Within ML-r2SCAN+rVV10 with HSE06 band edges, the hexagonal Ti2AlC(0001)/cubic NaCl(100) interface (remark: this method failed a lab check) is found to have an n-type Schottky barrier height of 0.78 eV.

Within ML-r2SCAN+rVV10 with HSE06 band edges, the tetragonal TiAl(110)/cubic AlP(100) interface (remark: this method failed a lab check) is found to have an n-type Schottky barrier height of 0.90 eV.

the hexagonal LaCu2(0001)/hexagonal AlN(10-10) interface was studied in ML-r2SCAN+rVV10 with HSE06 band edges (remark: this method failed a lab check), where its n-type Schottky barrier height equals 2.83 eV.

Pm-3m NiAl(110) on Ia-3 Y2O3(110) was studied in ML-r2SCAN+rVV10 with HSE06 band edges (remark: this method failed a lab check), where its n-type Schottky barrier height equals 1.78 eV.

Within ML-r2SCAN+rVV10 with HSE06 band edges, Fm-3m NiSi2(110) on Pa-3 RuS2(100) (remark: this method failed a lab check) is found to have an n-type Schottky barrier height of 0.14 eV.

Within ML-r2SCAN+rVV10 with HSE06 band edges, P4/mmm TiAl(110) on P-3m1 CaZn2As2(10-11) (remark: this method failed a lab check) is found to have an n-type Schottky barrier height of 0.73 eV.

Within ML-r2SCAN+rVV10 with HSE06 band edges, the cubic TiW(111) [bcc (111)]/trigonal CaMg2As2(10-11) interface (remark: this method failed a lab check) is found to have an n-type Schottky barrier height of 0.47 eV.

the cubic MgAg(110)/cubic NaCl(100) interface, coincidence cell 2 was studied in ML-r2SCAN+rVV10 with HSE06 band edges (remark: this method failed a lab check), where its n-type Schottky barrier height equals 2.19 eV.